{"formula": "Ba2Li2CaMn2O7", "sg": "P21", "xc": "ML-r2SCAN+U", "electron effective mass m* [m_0]": 6.2}